Surrogate-model predictions

At the surrogate HSE06 level, Nb on Hf's site next to interstitial Cu in monoclinic HfO2 (space group P21/c) shows a binding energy (positive if they attract) (Fermi level at the conduction band's bottom) of 0.2 eV.
At the ML-HSE06 level, In at the Zr position adjacent to Li at the Zr position in monoclinic zirconia shows a binding energy (positive if they attract) (In_Zr(-1) + Li_Zr(-3) → In_Zr–Li_Zr(-4)) of -0.4 eV.
According to ML-estimated HSE06, Hf on In's site next to Y on In's site in InGaZnO4 (space group P2/m) (an ordered alloy) has a binding energy (positive if they attract) (Fermi level at the valence band's top) of 0.12 eV.
At the estimated HSE06 level, C on O's site next to Sn on Mg's site in MgO (space group Fm-3m) shows a binding energy (positive if they attract) (Fermi level at mid-gap) of 2.45 eV.
At the estimated HSE06 level, C at the Ga position adjacent to Si at the As position in gallium arsenide (GaAs) shows a binding energy (positive if they attract) (C_Ga(+1) + Si_As(-1) → C_Ga–Si_As(0)) of 0.94 eV.
According to ML-predicted HSE06, B at the Al position adjacent to Y at the Al position in rhombohedral perovskite lanthanum aluminate has a binding energy (positive if they attract) (between neutral defects) of 0.32 eV.
According to ML-estimated HSE06, B at the Al position adjacent to Nb at the Al position in theta-alumina (space group C2/m, #12) has a binding energy (positive if they attract) (Fermi level at the valence band's top) of -0.29 eV.
At the surrogate HSE06 level, Nb at the Si position adjacent to Sn at the Si position in quartz (silica) (space group P3₂21, #154) shows a binding energy (positive if they attract) (Fermi level at the conduction band's bottom) of -0.62 eV.
At the ML-HSE06 level, Ta at the Ga position adjacent to Y at the Ga position in gallium nitride (GaN) shows a binding energy (positive if they attract) (between neutral defects) of 0.26 eV.
At the estimated HSE06 level, Sr on Ga's site next to Ti on Ga's site in β-Ga2O3 (space group C2/m) shows a binding energy (positive if they attract) (Sr_Ga(-1) + Ti_Ga(0) → Sr_Ga–Ti_Ga(-1)) of 0.02 eV.
At the ML-HSE06 level, C at the Si position adjacent to Ga at the Si position in zinc blende Si₀.₅Ge₀.₅ (space group F4̄3m, #216) (an ordered alloy) shows a binding energy (positive if they attract) (C_Si(0) + Ga_Si(-1) → C_Si–Ga_Si(-1)) of 0.09 eV.
According to ML-estimated HSE06, Cd at the Y position adjacent to C in an interstitial position in bixbyite yttrium oxide has a binding energy (positive if they attract) (between neutral defects) of 3.04 eV.
At the ML-estimated HSE06 level, P at the O position adjacent to W at the La position in hexagonal lanthanum oxide (space group P3̄m1, #164) shows a binding energy (positive if they attract) (P_O(+3) + W_La(+3) → P_O–W_La(+6)) of 0.04 eV.
According to ML-HSE06, vanadium at the C position adjacent to Mn in an interstitial position in 4H-silicon carbide has a binding energy (positive if they attract) (between neutral defects) of 1.29 eV.
At the ML-predicted HSE06 level, Zn on Ge's site next to interstitial Ge in alpha-quartz GeO2 (space group P3121) shows a binding energy (positive if they attract) (Fermi level at the conduction band's bottom) of 1.11 eV.
According to ML-estimated HSE06, substitutional N adjacent to substitutional O in diamond (carbon) has a binding energy (positive if they attract) (between neutral defects) of 3.74 eV.
At the ML-estimated HSE06 level, In at the Zn position adjacent to the Zn self-interstitial in zinc oxide (ZnO) shows a binding energy (positive if they attract) (In_Zn(+1) + Zn_i(+2) + 2 e⁻ → In_Zn–Zn_i(+1)) of -0.5 eV.
At the ML-estimated HSE06 level, Mn on Hf's site next to interstitial C in HfZrO4 (space group Pc) (an ordered alloy) shows a binding energy (positive if they attract) (Mn_Hf(-2) + C_i(-1) → Mn_Hf–C_i(-3)) of 0.6 eV.
At the ML-predicted HSE06 level, C at the N position adjacent to Li at the Si position in β-silicon nitride (space group P6₃/m, #176) shows a binding energy (positive if they attract) (C_N(-1) + Li_Si(-3) → C_N–Li_Si(-4)) of -2.31 eV.
At the estimated HSE06 level, As at the O position adjacent to Sn at the Ti position in rutile titanium dioxide shows a binding energy (positive if they attract) (As_O(+3) + Sn_Ti(0) → As_O–Sn_Ti(+3)) of 0.08 eV.
According to surrogate HSE06, Mg at the Sn position adjacent to a vacant O site in cassiterite (tin dioxide) has a binding energy (positive if they attract) (Fermi level at the conduction band's bottom) of 1.51 eV.
According to estimated HSE06, Ga at the Si position adjacent to La at the Hf position in zircon-type hafnium silicate has a binding energy (positive if they attract) (between neutral defects) of 0.37 eV.
At the ML-predicted HSE06 level, H in an interstitial position adjacent to Li in an interstitial position in bixbyite indium oxide (space group Ia3̄, #206) shows a binding energy (positive if they attract) (between neutral defects) of -0.22 eV.
According to estimated HSE06, Mn in an interstitial position adjacent to O in an interstitial position in cadmium telluride (CdTe) has a binding energy (positive if they attract) (Mn_i(+1) + O_i(0) → Mn_i–O_i(+1)) of 0.35 eV.
At the ML-HSE06 level, Ca at the Sc position adjacent to P at the Sc position in cubic scandium oxide shows a binding energy (positive if they attract) (Ca_Sc(-1) + P_Sc(-2) → Ca_Sc–P_Sc(-3)) of -0.16 eV.
According to surrogate HSE06, K at the B position adjacent to Cu in an interstitial position in h-boron nitride (space group P6₃/mmc, #194) has a binding energy (positive if they attract) (between neutral defects) of 5.34 eV.
At the estimated HSE06 level, Fe on Si's site next to interstitial H in diamond cubic Si (space group Fd-3m) shows a binding energy (positive if they attract) (Fe_Si(0) + H_i(-1) → Fe_Si–H_i(-1)) of 0.85 eV.
At the ML-HSE06 level, Cd on Al's site next to Si on Al's site in wurtzite AlN (space group P63mc) shows a binding energy (positive if they attract) (Cd_Al(0) + Si_Al(+1) → Cd_Al–Si_Al(+1)) of 0.24 eV.
According to surrogate HSE06, In at the W position adjacent to a vacant W site in 2H-tungsten disulfide (space group P6₃/mmc, #194) has a binding energy (positive if they attract) (In_W(-2) + v_W(-1) → In_W–v_W(-3)) of 0.18 eV.
According to estimated HSE06, Se at the S position adjacent to N in an interstitial position in cubic zinc sulfide has a binding energy (positive if they attract) (Se_S(+1) + N_i(+1) → Se_S–N_i(+2)) of 0.1 eV.